# Values estimated by a neural network for possibly hypothetical materials

A sodium-on-magnesium antisite (Na_Mg) in MoMgNa2O4 (space group Pmn21) was studied in ML-r2SCAN with HSE06 band edges (remark: further charges may be stable), where its charge-state transition level (0/1-) referenced to the VBM equals 1.2 eV.

Within ML-r2SCAN meta-GGA, Ga8Pt9Sb2 (001) (space group C2/m) is found to have a work function of 4.6 eV.

Pb3Te2 (space group P-421m) was studied in ML-HSE06 hybrid DFT, where its predicted energy band gap equals 0.0 eV.

NiCa2N2 (001) (space group C2/m) (from the bulk band edges) was studied in ML-HSE06 hybrid DFT, where its ionization potential equals 3.0 eV.